C₁₂H₁₄CuSe₃P₂ (P1̄, #2) was studied in ML-r2SCAN+rVV10, where its energy of the next conduction band above the lowest one equals 0.6 eV.
Within ML-DFT-r2SCAN, NbMoCu4 (F-43m) is found to have a reflectivity at 633 nm of 61 %.
Na₃Hg₂MnCl₉ (P3̄m1, #164) was studied in ML-HSE06+D3, where its saturation magnetic polarisation Js equals 0.01 T.
Within ML-r2SCAN+rVV10, Ti2Co3Cu3S8 (P-1) is found to have a FM stabilisation energy against the most favourable competing order of -50 meV per magnetic atom.
OsS₂Cl₁₂ (P1̄, #2) was studied in ML-r2SCAN+rVV10, where its ΘCW equals -13 K.
YMg₉Sc₃Pt₂ (P3̄1m, #162) was studied in ML-DFT-r2SCAN, where its energy width ΔE of the hyperbolic window equals 0.00 eV.
Nb₃AlAs₃P (Cm, #8) was studied in ML-DFT-r2SCAN, where its ratio of absorption cross-section to particle volume for a small sphere suspended in water at wavelengths of 700 to 1350 nm equals 3.8 μm²/μm³.
Within ML-DFT-r2SCAN, Rb2AgTaSe4 (Fddd) is found to have an electronic band gap at the r2SCAN level without SOC of 2.4 eV.
Within ML-DFT-r2SCAN, CaTaNbAs₂O₁₁ (C2/c, #15) is found to have a highest LO phonon frequency at Γ of 939 cm⁻¹.
Within ML-DFT-r2SCAN, Co₅Ru₃ (Cmmm, #65) is found to have a F_vib(298 K) of -10 meV/atom.
CaMgZnC₂O₆F₂ (P1̄, #2) was studied in ML-DFT-r2SCAN, where its hole DOS mass mdh equals 12 m_e.
Within ML-DFT-r2SCAN, Y₂Ag₉Ga (P4/mmm, #123) is found to have a N(EF) of 0.37 per eV per atom.
Within ML-DFT-r2SCAN, Li3Sc3ZrSe8 (R-3m) is found to have a m*_DOS (electrons) of 1.0 m_e.
SrGe₃ (I4/mmm, #139) was studied in ML-DFT-r2SCAN, where its F_vib(50 K) equals 21 meV/atom.
Within ML-DFT-r2SCAN, ScRu₄Ga₃ (I4/mmm, #139) is found to have an imaginary part of the dielectric constant due to interband transitions at 1.5 eV of 11.
Within ML-DFT-r2SCAN, Zr₂O₃S (P4/nmm, #129) is found to have a hole polaron binding energy of 95 meV.